At the ML-r2SCAN meta-GGA level, intermetallic Hf5MnSn2 (space group P4/nmm) shows a maximum local spin magnetic moment μ_spin within a sphere of 2.85 μB.
According to ML-r2SCAN meta-GGA, RaCu3O4 (space group Cmmm) has a maximum local spin magnetic moment μ_spin within a sphere of 0.54 μB.
At the ML-r2SCAN+U level, chiolite-type Na5Cr3F14 shows a maximum local spin magnetic moment μ_spin within a sphere of 2.36 μB.
According to ML-r2SCAN meta-GGA, BaCr2As2 (space group I4/mmm) has a maximum local spin magnetic moment μ_spin within a sphere of 3.19 μB.
At the ML-r2SCAN+U level, the silver copper iron bromide AgCuFeBr6 (space group C2/c) shows a maximum local spin magnetic moment μ_spin within a sphere of 4.03 μB.
According to ML-r2SCAN meta-GGA, intermetallic WMnAl (space group P4/nmm) has a maximum local spin magnetic moment μ_spin within a sphere of 2.16 μB.
At the ML-r2SCAN meta-GGA level, the palladium molybdenum fluoride PdMoF6 (space group R-3) shows a maximum local spin magnetic moment μ_spin within a sphere of 1.37 μB.
At the ML-r2SCAN+U level, BaSr2CaMn2Ru2O12 (space group P21) shows a maximum local spin magnetic moment μ_spin within a sphere of 3.11 μB.
According to ML-r2SCAN meta-GGA, intermetallic Zr6RuCu (space group I4/mmm) has a maximum local spin magnetic moment μ_spin within a sphere of 0.35 μB.
At the ML-r2SCAN meta-GGA level, Y2RuAg2 (space group I4/mmm) shows a maximum local spin magnetic moment μ_spin within a sphere of 0.38 μB.
At the ML-r2SCAN+U level, CoBGa2O6 (space group C2/c) shows a maximum local spin magnetic moment μ_spin within a sphere of 2.60 μB.
At the ML-r2SCAN meta-GGA level, intermetallic MnCuZn2 (space group P4/mmm) shows a maximum local spin magnetic moment μ_spin within a sphere of 3.71 μB.